These calculated values have been blurred a little, so none is exact

S on C's site next to a vacancy of Si in 4H-SiC (P63mc) was studied in approximate HSE06 (remark: S_C–v_Si can rearrange into a lower defect), where its depth of the +1/0 level below the CBM equals 1.46 eV.